| Formula | Symmetry | Method | K_0 [GPa] |
|---|---|---|---|
| tetragonal MoFeCoSi | #123 | ML-r2SCAN meta-GGA | 226 |